# Properties predicted by machine learning for known or invented materials (not calculations)

ML-r2SCAN gives CaIrSi (P4/nmm) a maximum Drude plasma frequency of 4.07 eV. ML-r2SCAN gives MnSc3Pd4 (P4/mmm, No. 123) a maximum Drude plasma frequency of 5.86 eV. ML-r2SCAN gives As5CoNi4 (P4/mmm, No. 123) a maximum Drude plasma frequency of 5.59 eV. ML-r2SCAN gives Sc4Pd2Pt (P21/m, No. 11) a maximum Drude plasma frequency of 3.00 eV. ML-r2SCAN gives Y2PtCu3Ge4 (P-4m2, No. 115) a maximum Drude plasma frequency of 5.02 eV. ML-r2SCAN gives TiZn2Ga (P4/mmm, No. 123) a maximum Drude plasma frequency of 4.93 eV. ML-r2SCAN predicts that Sc5Pd (C2/m, No. 12) has a maximum Drude plasma frequency of 3.26 eV. ML-r2SCAN gives AlInGa8Pd6 (P-1) a maximum Drude plasma frequency of 5.58 eV. ML-r2SCAN predicts that VN (C2/m) has a maximum Drude plasma frequency of 3.15 eV. ML-r2SCAN gives Al3AgGa5 (P-62m, No. 189) a maximum Drude plasma frequency of 8.50 eV. ML-r2SCAN gives Y2Cu2In (P4/mbm, No. 127) a maximum Drude plasma frequency of 5.07 eV. ML-r2SCAN gives ScMg4Ag5 (P4/mmm, No. 123) a maximum Drude plasma frequency of 6.60 eV.